Task: estimate the ML-r²SCAN result for ScRu2RhC [P4/mmm].
Answer: imaginary part of the relative permittivity at 633 nm 20.7

Task: estimate the ML-r²SCAN result for Cu2Ag4Sb3Au24 [P4/mmm].
Answer: imaginary part of the relative permittivity at 633 nm 11.5

Q: What does ML-r²SCAN give for Re3CoOs [Amm2]?
A: The imaginary part of the relative permittivity at 633 nm is 37.6.

Task: estimate the ML-r²SCAN result for Fe4ZnGaAl2 [R-3m].
Answer: imaginary part of the relative permittivity at 633 nm 17.6

Task: estimate the ML-r²SCAN result for Ca3Mg2Si [P4/mmm].
Answer: imaginary part of the relative permittivity at 633 nm 12.5

Q: What does ML-r2SCAN+rVV10 give for La6V3Si3AsSe5 [C2/m]?
A: The imaginary part of the relative permittivity at 633 nm is 9.5.

Task: estimate the ML-r²SCAN result for CaAlZn3 [Cmcm].
Answer: imaginary part of the relative permittivity at 633 nm 15.9

Q: What does ML-r²SCAN give for La4NTeS2 [P2/m]?
A: The imaginary part of the relative permittivity at 633 nm is 2.8.

Q: What does ML-r²SCAN give for CaLa4Co [P21/m]?
A: The imaginary part of the relative permittivity at 633 nm is 19.9.

Task: estimate the ML-r²SCAN result for Al2Ca4Sn3 [C2/m].
Answer: imaginary part of the relative permittivity at 633 nm 20.1

Q: What does ML-r²SCAN give for Ag2BaGa8 [C2/m]?
A: The imaginary part of the relative permittivity at 633 nm is 29.1.

Q: What does ML-r²SCAN give for La35Sc5Sb16 [Ibam]?
A: The imaginary part of the relative permittivity at 633 nm is 13.4.

Q: What does ML-r²SCAN give for Pt8Pd2Sb [C2/m]?
A: The imaginary part of the relative permittivity at 633 nm is 24.9.

Task: estimate the ML-r²SCAN result for Sr2Pt3Pd4 [Fmmm].
Answer: imaginary part of the relative permittivity at 633 nm 21.0

Task: estimate the ML-r²SCAN result for Sr2TaO4 [I4/mmm].
Answer: imaginary part of the relative permittivity at 633 nm 0.5

Q: What does ML-r²SCAN give for Ta2NbNi [Ama2]?
A: The imaginary part of the relative permittivity at 633 nm is 35.9.